Surrogate-model predictions

Pm-3m BaMoO3(100) on Fm-3m K2SiF6(111)
functional: ML-estimated r2SCAN+rVV10
remark: this method failed a lab check: work of separation
W_sep: 0.6 J/m²

PtCoO₂(0001) (R3̄m) on Pt₃Si(110) (C2/m)
functional: ML-estimated r2SCAN+rVV10
W_sep: 5 J/m²

Pd(111) (Fm3̄m) on RbLaS₂(101̄4) (R3̄m)
functional: ML-estimated r2SCAN+rVV10
remark: this method failed a lab check: work of separation
W_sep: 1.4 J/m²

NbC(100) (Fm3̄m) on ZnTe(100) (F4̄3m)
functional: ML-estimated r2SCAN+rVV10
remark: this method failed a lab check: work of separation
W_sep: 0.9 J/m²

R-3m LiPb(10-11) on Pm-3m RuAl(100)
functional: ML-estimated r2SCAN+rVV10
W_sep: 3.6 J/m²

NiSb₂(010) (Pnnm) on MgTe(112̄0) (P6₃mc)
functional: ML-estimated r2SCAN+rVV10
remark: this method failed a lab check: work of separation
W_sep: 0.4 J/m²

CeO₂(110)–Os(0001) interface
functional: ML-estimated r2SCAN+rVV10
remark: this method failed a lab check: a work of adhesion's change between two substrates
W_sep: 1.7 J/m²

ZrAl₃(101) (I4/mmm) on Ag(100) (Fm3̄m)
functional: ML-estimated r2SCAN+rVV10
W_sep: 2.4 J/m²

RhSi(110) (P2₁3) on YbSi₂(112̄1) (P6/mmm)
functional: ML-estimated r2SCAN+rVV10
W_sep: 2.4 J/m²

Pm-3m NbIr3(100) on I4/mmm WSi2(110)
functional: ML-estimated r2SCAN+rVV10
W_sep: 5.4 J/m²

ZrGeTe₄(010) (Cmc2₁) on Sr₂PdO₃(001) (Immm)
functional: ML-estimated r2SCAN+rVV10
W_sep: 0.3 J/m²

Nb₃Pt(100) (Pm3̄n) on Fe(110) (Im3̄m)
functional: ML-estimated r2SCAN+rVV10
W_sep: 4.6 J/m²

CoAl(110) on YB-ended YB2(11−21) (aluminium diboride structure)
functional: ML-estimated r2SCAN+rVV10
remark: this method has passed no lab check, and failed one on pairs that react
W_sep: 3.4 J/m²

Ni₃Ge(100) (Pm3̄m) on TaB₂(101̄2) (P6/mmm)
functional: ML-estimated r2SCAN+rVV10
W_sep: 5.3 J/m²

LiTl(111) (Pm3̄m) on Ta₂C(0001) (P3̄m1)
functional: ML-estimated r2SCAN+rVV10
W_sep: 2.6 J/m²

Pr₂O₂S(0001) (P3̄m1) on Li₂Te(111) (Fm3̄m)
functional: ML-estimated r2SCAN+rVV10
W_sep: 0.6 J/m²

PtCoO₂(0001) (R3̄m) on Sr₃V₂O₈(011̄2) (R3̄m)
functional: ML-estimated r2SCAN+rVV10
remark: this method failed a lab check: work of separation
W_sep: 1.7 J/m²

Pd₃S(001) (Cmcm) on As₂Se₃(010) (P2₁/c)
functional: ML-estimated r2SCAN+rVV10
remark: this method failed a lab check: work of separation
W_sep: 1.3 J/m²

Cu₂ZnGeS₄(001) (I4̄2m) on Ca₃Ti₂O₇(110) (Cmc2₁)
functional: ML-estimated r2SCAN+rVV10
W_sep: 0.8 J/m²

Mg-ended KMgF₃(001)–Hf(0001) interface
functional: ML-estimated r2SCAN+rVV10
remark: this method failed a lab check: a work of adhesion's change between two substrates
W_sep: 0.9 J/m²

ZnGeP₂(110) (I4̄2d) on NbRuSb(110) (F4̄3m)
functional: ML-estimated r2SCAN+rVV10
W_sep: 2.1 J/m²

Co(100) (Fm3̄m) on InSe(0001) (P6̄m2)
functional: ML-estimated r2SCAN+rVV10
remark: this method failed a lab check: work of separation
W_sep: 1.1 J/m²

R-3m Ti5Al2C3(0001) on P-31c Ti6O(0001)
functional: ML-estimated r2SCAN+rVV10
W_sep: 4.5 J/m²

V₂C(111) (Pbcn) on Nb(100) (Im3̄m)
functional: ML-estimated r2SCAN+rVV10
W_sep: 4.6 J/m²

Fm-3m TaN(100) on P4/mmm K2PdCl4(201)
functional: ML-estimated r2SCAN+rVV10
remark: this method failed a lab check: work of separation
W_sep: 0.6 J/m²

TaN(101̄1) (P6̄2m) on BiGaO₃(001) (Pcca)
functional: ML-estimated r2SCAN+rVV10
remark: this method failed a lab check: work of separation
W_sep: 1.8 J/m²

NaCl(100) (Fm3̄m) on Mg₃Sb₂(0001) (P3̄m1)
functional: ML-estimated r2SCAN+rVV10
W_sep: 0.5 J/m²

LaMg(110) (Pm3̄m) on Ta₂Se₃(101̄) (P2₁/m)
functional: ML-estimated r2SCAN+rVV10
W_sep: 1.5 J/m²

NbGa₃(101) (I4/mmm) on PdHg(101) (P4/mmm)
functional: ML-estimated r2SCAN+rVV10
W_sep: 2.4 J/m²

Sr(101̄0) (P6₃/mmc) on Ag(110) (Fm3̄m)
functional: ML-estimated r2SCAN+rVV10
W_sep: 1.6 J/m²

F-43m AlP(100) on Fd-3m Si(100)
functional: ML-estimated r2SCAN+rVV10
W_sep: 2.2 J/m²

I4/mmm Sr2TiO4(001) on I-42m Cu2CdSnS4(001)
functional: ML-estimated r2SCAN+rVV10
W_sep: 0.8 J/m²